Approximate values: calculated results with some random noise added.

Property: electron barrier from the first layer into the second; system: Al0.0625Ga0.9375N/Al0.1875Ga0.8125N on GaN(0001); approximate HSE06 + spin-orbit coupling value: about 0.00 eV.
The predicted hole barrier from the first layer into the second for Hg0.4375Zn0.5625S0.125Se0.875/MgS0.6875Se0.3125 on Cd0.625Mg0.375S(001), using approximate HSE06 + spin-orbit coupling, is 1.4 eV.
For the valence offset (film less substrate) for F-43m NdPdBi(110) on C2/m BiSe2(100) (remark: 4f levels left out), the approximate r2SCAN+rVV10 with HSE06 band edges value is 0.5 eV.
Estimated shift of the band offsets (Si0.75Ge0.25 less Si) for Sn in place of Ge or Si at the interface of Si0.75Ge0.25 on Si(110) (0.6×10¹⁴ per cm²) (remark: the alloy is an ordered stand-in) (approximate r²SCAN): about 0.02 eV.
In approximate r²SCAN, the energy relative to the main interface site (as an interstitial, in the interior of InP) associated with Cl_i at the In0.5Al0.5As/InP(001) heterointerface (1.43×10¹⁴ per cm²) (remark: a nearly equal site gives another shift) is about 0.7 eV.
For a system consisting of the O-O pair (O_C–O_C) in 3C-carborundum (F-43m), the approximate HSE06 binding energy (positive if they attract) (between neutral defects) is about 0.4 eV.
When F as an interstitial at the interface of In0.5Ga0.5P on GaAs(001) (1.56×10¹⁴ per cm²) is treated with approximate HSE06, the energy relative to the main interface site (as an interstitial, in the interface) is 0.00 eV.
